Estimated by a model fitted to DFT

When Br on Si's site next to S on C's site in 4H-SiC [P63mc] is calculated with ML-HSE06, the pair binding energy (Br_{Si} (q = +1) + S_{C} (q = +2) → (Br_{Si}–S_{C}) (q = +3), positive means attraction) is -0.21 eV.
We ran estimated HSE06 on La on Zn's site next to Si on O's site in InGaZnO4 [P2/m] (an ordered alloy) and found that its pair binding energy (p-type limit, E_F = E_v, positive means attraction) is -1.48 eV.
We ran ML-HSE06 on the Be-Zr pair (Be_{i}–Zr_{Mg}) in MgO (magnesium monoxide) and found that its pair binding energy (Zr_{Mg} (q = +1) + Be_{i} (q = 0) → (Zr_{Mg}–Be_{i}) (q = +1), positive means attraction) is 0.95 eV.
When the Ta-Mn pair (Ta_{Ga}–Mn_{Ga}) in GaN (gallium mononitride) is calculated with estimated HSE06, the pair binding energy (Mn_{Ga} (q = 0) + Ta_{Ga} (q = +2) → (Mn_{Ga}–Ta_{Ga}) (q = +2), positive means attraction) is 0.32 eV.
We ran surrogate HSE06 on the Ni-Ge pair (Ni_{i}–Ge_{C}) in C (carbon) [Fd-3m, #227] and found that its pair binding energy (p-type limit, E_F = E_v, positive means attraction) is 0.11 eV.
We ran surrogate HSE06 on the F-Si pair (F_{i}–Si_{O}) in monoclinic hafnium dioxide [P21/c, #14] and found that its pair binding energy (Si_{O} (q = 0) + F_{i} (q = -1) → (Si_{O}–F_{i}) (q = -1), positive means attraction) is 1.49 eV.
We ran estimated HSE06 on Ca on In's site next to Si on In's site in bixbyite In2O3 [Ia-3] and found that its pair binding energy (E_F = E_v + E_g/2, positive means attraction) is 0.67 eV.
We ran surrogate HSE06 on C on Ga's site next to interstitial Cu in zinc-blende GaAs [F-43m] and found that its pair binding energy (neutral pair from neutral constituents, positive means attraction) is 1.41 eV.